Estimates for ideal, clean interfaces

At the surrogate r2SCAN+rVV10 level, the R-3m CuAlO2(01-12)/P63/mmc K3Bi(10-10) interface shows a W_sep of 0.5 J/m2.
According to surrogate r2SCAN+rVV10, the Fd-3m Ca2Ta2O7(100)/Fm-3m Rb2TeCl6(100) interface has a W_sep of 0.8 J/m2.
According to surrogate r2SCAN+rVV10, the P2/c ScNbO4(110)/Pm-3m CsAu(110) interface has a W_sep of 0.5 J/m2.
According to surrogate r2SCAN+rVV10, Cmcm TaB(001) on P-3m1 Ag2F(10-10) has a W_sep of 3.1 J/m2.
At the surrogate r2SCAN+rVV10 level, Fd-3m YNi2(100) on I4/mmm Pt2Si(101) shows a W_sep of 3.2 J/m2.
At the surrogate r2SCAN+rVV10 level, Pm-3m HoMg(100) on P4/mmm TiAl(101) shows a W_sep of 2.6 J/m2.
At the surrogate r2SCAN+rVV10 level, Li(110) on MoO3(100) (molybdite structure) (remark: this method failed a lab check: a work of adhesion's change between two substrates) shows a W_sep of 4.1 J/m2.
According to surrogate r2SCAN+rVV10, Fm-3m CeO2(110) on F-43m AlSb(110) has a W_sep of 0.9 J/m2.